Neural-network predictions:

[ML-r2SCAN+rVV10 with HSE06 band edges] Zn(0001)/AlF3(01−12): Ec − EF at the interface = 1.5 eV
[ML-r2SCAN+rVV10 with HSE06 band edges] Pd(001)/SnO2-terminated BaSnO3(001): Ec − EF at the interface = 0.6 eV
[ML-r2SCAN+rVV10 with HSE06 band edges] Tl(0001)/CaF2(110): Ec − EF at the interface = 3.9 eV
[ML-r2SCAN+rVV10 with HSE06 band edges] TiN(001) on ZrO2(100) (polar orthorhombic hafnia structure): Ec − EF at the interface = 1.2 eV
[ML-r2SCAN+rVV10 with HSE06 band edges] V(110) on B2O3(01−11) (trigonal boria structure): Ec − EF at the interface = 3.2 eV
[ML-r2SCAN+rVV10 with HSE06 band edges] Nb(110)/NaF(001): Ec − EF at the interface = 2.4 eV
[ML-r2SCAN+rVV10 with HSE06 band edges] Au(001) on SrMoO4(112) (scheelite structure): Ec − EF at the interface = 1.7 eV
[ML-r2SCAN+rVV10 with HSE06 band edges] CuAu(101)/La2SiO5(−101): Ec − EF at the interface = 3.2 eV